Estimates for ideal, clean interfaces

{"compound": "cubic BaMoO3(100) on top of orthorhombic CuTe(001)", "method": "ML-r2SCAN+rVV10", "work of separation [J/m²]": 1.04}
{"compound": "monoclinic BiSe2(10-1) on top of cubic PbSe(100)", "method": "ML-r2SCAN+rVV10", "work of separation [J/m²]": 0.51}
{"compound": "trigonal Co2AlSi2(11-20) on top of hexagonal NdGa2(10-11)", "method": "ML-r2SCAN+rVV10", "work of separation [J/m²]": 2.48}
{"compound": "bcc Nb(110) on top of palmierite-type Ba3P2O8(01-15)", "method": "ML-r2SCAN+rVV10", "remark": "this method failed a lab check: work of separation", "work of separation [J/m²]": 1.17}
{"compound": "CsCl-type LiTl(111) on top of hexagonal WS2(0001)", "method": "ML-r2SCAN+rVV10", "remark": "this method failed a lab check: work of separation", "work of separation [J/m²]": 0.68}
{"compound": "interface between V(110) and CuAl2-structured Ni2B(112)", "method": "ML-r2SCAN+rVV10", "remark": "this method has passed no lab check, and failed one on pairs that react", "work of separation [J/m²]": 5.41}
{"compound": "P-43m Cu3VS4(100) on Ima2 Ca2Al2O5(110)", "method": "ML-r2SCAN+rVV10", "work of separation [J/m²]": 1.09}
{"compound": "trigonal Ag2F(10-10) on top of delafossite PtCoO2(0001)", "method": "ML-r2SCAN+rVV10", "work of separation [J/m²]": 2.86}
{"compound": "cubic Ti2C(100) on top of tetragonal CdZnTe2(001) [zincblende (100)]", "method": "ML-r2SCAN+rVV10", "remark": "this method failed a lab check: work of separation", "work of separation [J/m²]": 1.67}
{"compound": "P42/mnm IrO2(110) on R-3m Tl2O(0001)", "method": "ML-r2SCAN+rVV10", "remark": "this method failed a lab check: work of separation", "work of separation [J/m²]": 1.04}
{"compound": "cubic Mo3Si(100) on top of monoclinic Ta2Se3(10-1)", "method": "ML-r2SCAN+rVV10", "work of separation [J/m²]": 1.77}
{"compound": "orthorhombic ScGe2(021) on top of anti-ThCr2Si2-type Gd2BiO2(001)", "method": "ML-r2SCAN+rVV10", "work of separation [J/m²]": 2.23}
{"compound": "hexagonal AuSn(0001) on top of SiO2(110) [I-42d]", "method": "ML-r2SCAN+rVV10", "remark": "this method failed a lab check: work of separation", "work of separation [J/m²]": 1.13}
{"compound": "Pm-3m NdCd(111) on R-3c Zr3O(0001)", "method": "ML-r2SCAN+rVV10", "work of separation [J/m²]": 2.89}
{"compound": "rutile RuO2(100) on top of hexagonal AuSn(0001)", "method": "ML-r2SCAN+rVV10", "work of separation [J/m²]": 1.26}
{"compound": "orthorhombic ScGe(111) on top of tetragonal CuGaSe2(103)", "method": "ML-r2SCAN+rVV10", "remark": "this method failed a lab check: work of separation", "work of separation [J/m²]": 1.37}